Output of a DFT surrogate:

Calculations on Al8In8SiSn3 in P-3 with ML-r2SCAN meta-GGA yield an absorptive part of the interband relative permittivity at 1.5 eV of 48.
Calculations on Cu2LiNaO4 in Cm with ML-HSE06 hybrid DFT yield a double refraction of 0.91.